{"formula": "RbKS2", "sg": "P-62m, hexagonal", "xc": "ML-r²SCAN+rVV10 and PBEsol+U", "low-frequency dielectric constant": 5.65}